Surrogate-model predictions

Pm-3m Ni3Si(110) on R-3m RbTbSe2(10-11) was studied in ML-predicted r²SCAN+rVV10 (remark: this method failed a lab check: work of separation), where its work of separation equals 1.31 J/m². Within ML-predicted r²SCAN+rVV10, SiC$_2$N$_4$ (100) (Pn$\bar{3}$m) deposited on Ba$_2$PCl (10$\bar{1}$4) (R$\bar{3}$m) is found to have a work of separation of 0.85 J/m². nickel germanide (001) (Pnma) deposited on diiron boride (001) (I4/mcm) was studied in ML-predicted r²SCAN+rVV10, where its work of separation equals 3.6 J/m². Pnnm CrB4(100) on P63/mmc Ru(0001) was studied in ML-predicted r²SCAN+rVV10, where its work of separation equals 5 J/m². vanadium nitride (100) (Fm$\bar{3}$m) deposited on niobium diselenide (0001) (P6$_3$/mmc) was studied in ML-predicted r²SCAN+rVV10, where its work of separation equals 1.35 J/m². Ir$_2$Si (010) (Pnma) deposited on yttrium platinum antimonide (110) (F$\bar{4}$3m) was studied in ML-predicted r²SCAN+rVV10 (remark: this method failed a lab check: work of separation), where its work of separation equals 2.9 J/m². SrZn$_2$As$_2$ (0001) (P$\bar{3}$m1) deposited on cadmium tin arsenide (110) (I$\bar{4}$2d) was studied in ML-predicted r²SCAN+rVV10, where its work of separation equals 0.64 J/m². Within ML-predicted r²SCAN+rVV10, PtAl (100) (P2$_1$3) deposited on Ta$_3$B$_2$ (100) (P4/mbm) is found to have a work of separation of 3.66 J/m². Within ML-predicted r²SCAN+rVV10, Li(110) on LaOCl(001) (matlockite structure) (remark: this method failed a lab check: a work of adhesion's change between two substrates) is found to have a work of separation of 0.46 J/m². Within ML-predicted r²SCAN+rVV10, Mo$_3$B$_2$ (201) (P4/mbm) deposited on germanium telluride (11$\bar{2}$0) (R3m) (remark: this method failed a lab check: work of separation) is found to have a work of separation of 2.29 J/m². NdHg (111) (Pm$\bar{3}$m) deposited on tungsten ditelluride (001) (Pmn2$_1$) was studied in ML-predicted r²SCAN+rVV10, where its work of separation equals 1.16 J/m². lutetium nitride (100) (Fm$\bar{3}$m) deposited on barium hexafluorotitanate (10$\bar{1}$0) (R$\bar{3}$m) was studied in ML-predicted r²SCAN+rVV10, where its work of separation equals 0.77 J/m². Within ML-predicted r²SCAN+rVV10, technetium (0001) (P6$_3$/mmc) deposited on niobium digermanide (0001) (P6$_2$22) is found to have a work of separation of 4.24 J/m². Within ML-predicted r²SCAN+rVV10, the yttrium monosilicide (010) (CrB type)–gold (111) interface (remark: this method has passed no lab check, and failed one on pairs that react) is found to have a work of separation of 2.52 J/m². YGe (001) (Cmcm) deposited on molybdenum dioxide (101) (P4$_2$/mnm) was studied in ML-predicted r²SCAN+rVV10, where its work of separation equals 2.1 J/m². BaCu$_2$S$_2$ (101) (Pnma) deposited on barium tritelluride (100) (P$\bar{4}$2$_1$m) was studied in ML-predicted r²SCAN+rVV10, where its work of separation equals 0.56 J/m². Within ML-predicted r²SCAN+rVV10, Pm-3n V3Sn(100) on P63/mmc Ti(0001) is found to have a work of separation of 4.23 J/m². Zr$_5$Al$_3$C (10$\bar{1}$0) (P6$_3$/mcm) deposited on rubidium fluoride (100) (Fm$\bar{3}$m) was studied in ML-predicted r²SCAN+rVV10 (remark: this method failed a lab check: work of separation), where its work of separation equals 0.59 J/m². LaMg$_3$ (110) (Fm$\bar{3}$m) deposited on hafnium disilicide (021) (Cmcm) was studied in ML-predicted r²SCAN+rVV10, where its work of separation equals 2.48 J/m². Within ML-predicted r²SCAN+rVV10, Fm-3m TiN(100) on P6/mmm HfB2(0001) is found to have a work of separation of 3.18 J/m². Within ML-predicted r²SCAN+rVV10, Im-3m Mo(110) on Pbcn W2C(010) is found to have a work of separation of 5.35 J/m². Within ML-predicted r²SCAN+rVV10, Fd-3m Ge(100) on Fdd2 Sr3P4(100) is found to have a work of separation of 1.46 J/m². thallium (0001) (P6$_3$/mmc) deposited on platinum digermanide (110) (Pnnm) was studied in ML-predicted r²SCAN+rVV10, where its work of separation equals 1.05 J/m². Cu$_6$Sn$_5$ (100) (C2/c) deposited on VTc (110) (Pm$\bar{3}$m) was studied in ML-predicted r²SCAN+rVV10, where its work of separation equals 3.15 J/m².